Machine-learning estimates, not calculations

Formula & Case & Theory & Remark & Result \\
\hline
monoclinic HfO2 & nearest-neighbour pair of one Be atom in place of a host Hf atom and Sc at a site normally held by Hf & ML-estimated HSE06 & shallow levels aren't counted & thermodynamic charge transition level (-1/-3) from the valence band 1.81 eV \\
4H-SiC & As at a C site next to a S_C substitution & estimated HSE06 & - & fixed-charge binding energy (q = +3) -0.89 eV \\